Formula	Space group	System	Method	Remark	Result
monoclinic C<sub>6</sub>H<sub>6</sub>BaCl<sub>2</sub>N<sub>2</sub>O	Pc	-	ML-r2SCAN+rVV10	without LO-TO splitting	top zone-centre optical mode 3658 1/cm
trigonal Bi<sub>2</sub>Ge<sub>2</sub>S<sub>5</sub>	P-3m1	-	ML-r2SCAN+rVV10, averaged at 300 K	-	average hole effective mass 0.56 m_e
monoclinic Y<sub>6</sub>SiSnGeTe<sub>3</sub>	P2<sub>1</sub>/m	-	ML-r²SCAN	-	predicted bandgap 0.00 eV
hexagonal niobium hafnium selenide Nb<sub>4</sub>HfSe<sub>8</sub>	P6<sub>3</sub>/mmc	(0001) facet	ML-r²SCAN	-	OH adsorption energy (r2SCAN) -2.15 eV